Predictions of a model fitted to DFT for materials that may not exist (not first-principles results).

Q: What does ML-r2SCAN shifted to the HSE06 gap give for BaVS$_{3}$ (space group No. 9)?
A: The onset of direct absorption at 1 per μm is 2.04 eV.

Q: What does ML-r2SCAN+U shifted to the HSE06 gap give for Ra$_{2}$NaAuF$_{12}$ (space group No. 5)?
A: The onset of direct absorption at 1 per μm is 3.40 eV.

Q: What does ML-r2SCAN+rVV10 shifted to the HSE06 gap give for NbGa$_{31}$Sb$_{8}$As$_{24}$ (space group No. 2)?
A: The onset of direct absorption at 1 per μm is 0.91 eV.

Q: What does ML-r2SCAN shifted to the HSE06 gap give for CsBi(SeO$_{4}$)$_{2}$ (space group No. 148)?
A: The onset of direct absorption at 1 per μm is 5.19 eV.

Task: estimate the ML-r2SCAN+rVV10 shifted to the HSE06 gap result for C10H16AgN3 (space group Cc).
Answer: onset of direct absorption at 1 per μm 4.71 eV

Q: What does ML-r2SCAN+rVV10 shifted to the HSE06 gap give for Ca(AsF6)2 (space group P1)?
A: The onset of direct absorption at 1 per μm is 8.46 eV.

Task: estimate the ML-r2SCAN+rVV10 shifted to the HSE06 gap result for Hg$_{2}$PSe$_{5}$ (space group No. 1).
Answer: onset of direct absorption at 1 per μm 1.81 eV

Q: What does ML-r2SCAN shifted to the HSE06 gap give for La$_{3}$AgO$_{6}$ (space group No. 10)?
A: The onset of direct absorption at 1 per μm is 2.81 eV.

Q: What does ML-r2SCAN shifted to the HSE06 gap give for Ca$_{2}$PGaO$_{6}$ (space group No. 14)?
A: The onset of direct absorption at 1 per μm is 5.98 eV.

Task: estimate the ML-r2SCAN+U shifted to the HSE06 gap result for CrFeSnO$_{5}$ (space group No. 119).
Answer: onset of direct absorption at 1 per μm 3.20 eV

Task: estimate the ML-r2SCAN shifted to the HSE06 gap result for K$_{2}$NiTiF$_{8}$ (space group No. 119).
Answer: onset of direct absorption at 1 per μm 5.34 eV

Q: What does ML-r2SCAN+rVV10 shifted to the HSE06 gap give for Fr$_{3}$NpO$_{6}$ (space group No. 12)?
A: The onset of direct absorption at 1 per μm is 3.44 eV.

Q: What does ML-r2SCAN shifted to the HSE06 gap give for Mg$_{2}$ZnS$_{3}$ (space group No. 193)?
A: The onset of direct absorption at 1 per μm is 3.92 eV.

Q: What does ML-r2SCAN shifted to the HSE06 gap give for PrPoF (space group No. 9)?
A: The onset of direct absorption at 1 per μm is 1.59 eV.

Task: estimate the ML-r2SCAN shifted to the HSE06 gap with spin–orbit coupling result for NaIrPbH$_{6}$ (space group No. 216).
Answer: onset of direct absorption at 1 per μm 3.13 eV

Q: What does ML-r2SCAN shifted to the HSE06 gap give for LiGdS$_{2}$ (space group No. 166)?
A: The onset of direct absorption at 1 per μm is 3.54 eV.

Task: estimate the ML-r2SCAN+U+rVV10 shifted to the HSE06 gap result for KNaFe2Br8 (space group P-3).
Answer: onset of direct absorption at 1 per μm 3.11 eV

Q: What does ML-r2SCAN+U shifted to the HSE06 gap give for Mg$_{15}$CoO$_{16}$ (space group No. 123)?
A: The onset of direct absorption at 1 per μm is 5.84 eV.

Task: estimate the ML-r2SCAN shifted to the HSE06 gap result for MnNd2SnS5 (space group I4/mcm).
Answer: onset of direct absorption at 1 per μm 2.01 eV

Q: What does ML-r2SCAN+rVV10 shifted to the HSE06 gap give for LiInTeS (space group No. 2)?
A: The onset of direct absorption at 1 per μm is 2.58 eV.

Q: What does ML-r2SCAN+rVV10 shifted to the HSE06 gap give for Hf8SnTe7Se32 (space group C2/m)?
A: The onset of direct absorption at 1 per μm is 1.34 eV.

Task: estimate the ML-r2SCAN shifted to the HSE06 gap result for Sr$_{2}$Ca$_{3}$AcP$_{3}$H$_{4}$ (space group No. 2).
Answer: onset of direct absorption at 1 per μm 2.12 eV

Q: What does ML-r2SCAN shifted to the HSE06 gap with spin–orbit coupling give for ordered Cs$_{0.5}$K$_{0.5}$I (space group No. 123)?
A: The onset of direct absorption at 1 per μm is 4.60 eV.

Task: estimate the ML-r2SCAN shifted to the HSE06 gap result for K$_{3}$IrO$_{4}$ (space group No. 139).
Answer: onset of direct absorption at 1 per μm 2.31 eV